# Surrogate-model predictions for possibly hypothetical materials (not calculations)

With ML-DFT (r2SCAN), we obtain for the (111) surface of ScIr3B [Pm-3m] a surface energy γ of 2.35 J/m².
With ML-r2SCAN+rVV10, we obtain for a (01-2)-oriented surface of triclinic Cs4S7Sb4Se [P1, #1] a surface energy γ of 0.24 J/m².
Calculations on the (211) surface of CaS3 [Im-3m] with ML-r2SCAN+rVV10 yield a surface energy γ of 0.36 J/m².
With ML-DFT (r2SCAN), we obtain for a (01-12)-oriented surface of rhombohedral PV3 [R-3m, #166] a surface energy γ of 2.53 J/m².
With ML-r2SCAN+rVV10, we obtain for a (01-18)-oriented surface of rhombohedral BCa2Pd [R3m, #160] a surface energy γ of 0.80 J/m².
Calculations on a (001)-oriented surface of triclinic Li2Mo3Se4 [P1, #1] with ML-DFT (r2SCAN) yield a surface energy γ of 0.42 J/m².
Calculations on a (101)-oriented surface of orthorhombic SrZnZr [Pnma, #62] with ML-DFT (r2SCAN) yield a surface energy γ of 0.67 J/m².
With ML-DFT (r2SCAN), we obtain for a (102)-oriented surface of tetragonal Al2Ga2Sr [P4/nmm, #129] a surface energy γ of 0.84 J/m².